GeP<sub>2</sub>S<sub>6</sub> (R3) was studied in ML-r2SCAN+rVV10 and r2SCAN, where its maximum longitudinal piezoelectric coefficient d<sub>33</sub>* equals 3.8 pC/N. Within ML-r2SCAN+U and HSE06, CuIn<sub>2</sub>SnO<sub>6</sub> (R3) is found to have a maximum longitudinal piezoelectric coefficient d<sub>33</sub>* of 7.9 pC/N. potassium metavanadate (KVO<sub>3</sub>) (R3c) was studied in ML-r2SCAN meta-GGA, where its maximum longitudinal piezoelectric coefficient d<sub>33</sub>* equals 69.6 pC/N. RbLaSiS<sub>4</sub> (P2<sub>1</sub>) was studied in ML-r2SCAN+rVV10 and r2SCAN, where its maximum longitudinal piezoelectric coefficient d<sub>33</sub>* equals 13.4 pC/N. ordered Ba<sub>0.5</sub>Ca<sub>0.5</sub>Ga<sub>2</sub>O<sub>4</sub> (Imm2) was studied in ML-r2SCAN meta-GGA, where its maximum longitudinal piezoelectric coefficient d<sub>33</sub>* equals 10.0 pC/N. BeInAlF<sub>6</sub> (P312) was studied in ML-r2SCAN+U and HSE06, where its maximum longitudinal piezoelectric coefficient d<sub>33</sub>* equals 7.6 pC/N. KCe(SO<sub>4</sub>)<sub>2</sub> (Aem2) was studied in ML-r2SCAN+U and HSE06, where its maximum longitudinal piezoelectric coefficient d<sub>33</sub>* equals 4.3 pC/N. Within ML-r2SCAN meta-GGA, Rb3V5O14 (P31m) is found to have a maximum longitudinal piezoelectric coefficient d<sub>33</sub>* of 17.8 pC/N. SrCaLu4O8 (Imm2) was studied in ML-r2SCAN meta-GGA, where its maximum longitudinal piezoelectric coefficient d<sub>33</sub>* equals 2.9 pC/N. BiPdTaO<sub>6</sub> (P312) was studied in ML-r2SCAN meta-GGA, where its maximum longitudinal piezoelectric coefficient d<sub>33</sub>* equals 9.6 pC/N. Zn3GaRhO6 (R3m) was studied in ML-r2SCAN meta-GGA, where its maximum longitudinal piezoelectric coefficient d<sub>33</sub>* equals 2.0 pC/N. Within ML-r2SCAN meta-GGA, ZnBaTe2O7 (No. 40) is found to have a maximum longitudinal piezoelectric coefficient d<sub>33</sub>* of 3.3 pC/N.